Estimates from a network trained on simulations for materials that may not exist.

compound, theory, remark, work of separation [J/m²]
"CaAgP(0001) (P-62m) on top of W(100) (Im-3m), coincidence cell 3", ML-r2SCAN+rVV10, this method failed a lab check, 2.97
Na(110) (Im-3m) on top of CoCr2O4(100) (Fd-3m), ML-r2SCAN+rVV10, this method failed a lab check, 1.78
HfTe2(0001) (P-3m1) on top of SrF2(110) (Fm-3m), ML-r2SCAN+rVV10, this method failed a lab check, 0.25
Fd-3m HfW2(111) on Pnma YF3(010), ML-r2SCAN+rVV10, this method failed a lab check, 1.05
MgGeP2(101) (I-42d) on top of La2SiO5(10-1) (P2_1/c), ML-r2SCAN+rVV10, this method failed a lab check, 1.03
Fm-3m ThSe(100) on Pnma YScO3(001), ML-r2SCAN+rVV10, this method failed a lab check, 1.41
KCl(110) (Fm-3m) on top of AuBr(001) (P4_2/ncm), ML-r2SCAN+rVV10, this method failed a lab check, 0.19
BaGeF6(11-20) (R-3m) on top of Ga2AsP(100) (P-4m2) [zincblende (110)], ML-r2SCAN+rVV10, this method failed a lab check, 0.31
"PtCoO2(01-12) (R-3m) on top of Cs2PbCl6(110) (Fm-3m), coincidence cell 2", ML-r2SCAN+rVV10, this method failed a lab check, 0.68
AgCd2GaS4(010) (Pmn2_1) on top of Co3O4(111) (Fd-3m), ML-r2SCAN+rVV10, this method failed a lab check, 1.31
P42/mnm GeO2(110) on Pnma NdGaO3(001), ML-r2SCAN+rVV10, this method failed a lab check, 2.17
Fm-3m AcH2(110) on P63/mmc WS2(0001), ML-r2SCAN+rVV10, this method failed a lab check, 0.90
KI(100) (Fm-3m) on top of BiOBr(001) (P4/nmm), ML-r2SCAN+rVV10, this method failed a lab check, 0.19
LiTaO3(11-20) (R3c) on top of AgAlSe2(110) (I-42d), ML-r2SCAN+rVV10, this method failed a lab check, 1.20
Mg(0001) (P6_3/mmc) on top of ZrIr3(110) (Pm-3m), ML-r2SCAN+rVV10, this method failed a lab check, 3.78
LaSF(001) (P4/nmm) on top of TaN(10-10) (P-6m2), ML-r2SCAN+rVV10, this method failed a lab check, 0.63